Estimates, from a fitted model

Per our discussion, Te3B2 has an ML-estimated band gap of 1.4 eV.